Learned estimates of DFT results for materials that may not exist (not first-principles results):

Calculations on Sr3MgAu5 [P-4] with ML-DFT-r2SCAN yield a wavelength at the reflectance minimum of 575 nm.